# Approximate values from a learned model for real and hypothetical materials (not calculations)

Within ML-r2SCAN+rVV10, CsK2InCl4 (cesium potassium indium chloride) [P2/m, #10] is found to have a mean electron effective mass of 0.74 electron masses.

Within ML-r2SCAN, PtP2S6 [C2/m, #12] (temperature: 300) is found to have a mean lattice thermal conductivity with one isotope of each element at 300 K by the Boltzmann equation in r2SCAN of 13.4 W/(m K).